Machine-learning estimates for materials that may not exist.

With ML-r2SCAN, we obtain for YLa2Ag6 in P6/mmm a shear modulus of 16.5 GPa. With ML-r2SCAN, we obtain for Ni3B3Pt4Au2 in P-42m, no. 111 a plasma frequency of 4.32 eV. With ML-r²SCAN+rVV10, we obtain for α-In2Se3 monolayer (octahedral In down) contacted by Ag(100) a rigid work of separation of 0.91 J/m2. With ML-HSE06, we obtain for the C_O defect in MgSr2TeO6 in C2/m, no. 12 (remark: further charges may be stable) an ε(-/0) − E_v of 3.53 eV. Calculations on RhAlSbO6 in P-31c, no. 163 with ML-r²SCAN+U yield an estimated bandgap energy of 0.03 eV. Calculations on a film of Ta(110) on ZnF2(110) with ML-r²SCAN+rVV10 with HSE06 band edges yield a barrier height Φ_Bn of 1.39 eV. With ML-r²SCAN+U, we obtain for TiTbO3Cl in C2/m, no. 12 (temp. 300 K) a k_L (no isotope scattering) of 3.4 W/(m·K). Calculations on Sr3Ba3Li8Si4N12 in C2, no. 5 with ML-r2SCAN yield an ion-clamped dielectric constant (r²SCAN) of 5.05. Calculations on amorphous Al51Y49 oxide with ML-r²SCAN+rVV10 (remark: a learned potential made the glass) yield an energy of formation from the elements of -3.56 eV atom⁻¹. With ML-r²SCAN and HSE06, we obtain for CdMn4SrO16 in P-42c, no. 112 an optical permittivity ε_opt of 3.46. With ML-r2SCAN, we obtain for a (101)-oriented surface of PbRu2Ca2Ba3O12 in P21/m, no. 11 a γ_surf of 0.97 J/m2. With ML-HSE06, we obtain for CuCa2F6 in P-31m an optical permittivity ε_opt of 2.13.